ML estimates for possibly hypothetical materials (not simulated directly)

Calculations on the InAlP (In fraction 0.125)/AlGaAs (Al fraction 0.75) heterojunction, (110) orientation, at the in-plane lattice constant of GaAs with ML-HSE06+SOC (remark: this method failed a lab check) yield a VBO (In0.125Al0.875P − Al0.75Ga0.25As) of -0.46 eV.